{"compound": "amorphous 29Al2O3-40SiO2-31MgO (mol%)", "method": "an ML model of a learned potential", "dens. [g/cm3]": 2.66}